Approximate values: calculated results with some random noise added.

Approximate HSE06 hybrid DFT pair binding energy (positive means attraction) for neutral defects for the Sn-Be pair (Sn_Ga–Be_Ga) in gallium arsenide: 1.99 eV.
Note on the Si-F pair (Si_Hf–F_O) in monoclinic hafnium oxide (P21/c): pair binding energy (positive means attraction) for neutral defects with approximate HSE06 hybrid DFT is about 1.62 eV.
Estimated pair binding energy (positive means attraction) for neutral defects for the N-Ge pair (N_O–Ge_La) in hexagonal lanthanum oxide (P-3m1) (approximate HSE06 hybrid DFT): 2.72 eV.
Turning to the vacancy-S pair (Vac_In–S_P) in indium phosphide (remark: S_P–v_In can rearrange into a lower defect; v_In(0) can rearrange into a lower defect; the host may rearrange around v_In(0); v_In can rearrange into a lower defect), the approximate HSE06 hybrid DFT pair binding energy (positive means attraction) for neutral defects amounts to about 1.39 eV.
